Calculated results with some random noise added

Formula  Symmetry  System  Functional  Remark  Result
SiC  F-43m  tungsten migration by the interstitial mechanism, 3C, charge +1, unpaired electrons: 1  approximate r2SCAN  -  energy barrier for diffusion (excluding formation) (in all three dimensions) 2.1 eV
BAs  F-43m  ruthenium migration by the interstitial mechanism, zinc-blende, charge 0, unpaired electrons: 2  approximate HSE06  -  energy barrier for diffusion (excluding formation) (in all three dimensions) 2.48 eV
C  Fd-3m  La migration by the interstitial mechanism, diamond-cubic, charge +3  approximate r2SCAN  In r2SCAN, with 2 unpaired electrons, a form that isn't compact lies up to 1.6 eV below the one that the barrier counts from  energy barrier for diffusion (excluding formation) (in all three dimensions) 3.08 eV
orthorhombic Si2N2O  -  interstitial Sn atom [0]  approximate r2SCAN  -  activation energy for migration (along [0 0 1]) 1.06 eV
fluorite CaF2  -  +2 state of interstitial Hf, unpaired electrons: 2  approximate r2SCAN  -  migration barrier (in all three dimensions) 3.02 eV
AlN  P63mc  vacancy-assisted C on N sites (with V_N) [0], wurtzite  approximate HSE06  -  rate-limiting migration barrier (within the (0 0 1) plane) 5.24 eV
zinc-blende GaP  -  Ni_i carrying total charge 0  approximate HSE06  -  migration barrier (in all three dimensions) 0.96 eV
cubic BN  -  C_int in the +2 charge state  approximate r2SCAN  -  hopping barrier for long-range diffusion (in all three dimensions) 1.2 eV